Within ML-r2SCAN, Hf3SiC2 (space group P63/mmc) is found to have an intrinsic resistivity at 300 K of 20.4 micro-ohm cm.
Within ML-r2SCAN+rVV10 with HSE06 band edges, cubic V3Ge(100) on a chalcopyrite AgGaTe2(110) substrate (remark: this method failed a lab check) is found to have an electron barrier height of 0.40 eV.